Estimates from a network trained on simulations for possibly hypothetical materials (not calculations):

We ran ML-r2SCAN+rVV10 on KPb2Br5 (I4/mcm, tetragonal) and found that its predicted band gap volume deformation potential is 0.94 eV.
When HgOF (Imma, orthorhombic) (at a temperature of 300 K) is calculated with ML-r2SCAN+U, the phononic part of the thermal conductivity is 1.97 W/m-K.